{"compound": "SrHgSiS₄", "space_group": "Ama2, no. 40", "system": "V_Si, at the allowed chemical potentials that minimize its formation energy", "method": "ML-r²SCAN+rVV10 with HSE06 band edges", "remark": "further charges may be stable", "defect formation energy ΔHD,q (q = 0, EF = EV) [eV]": 2.1}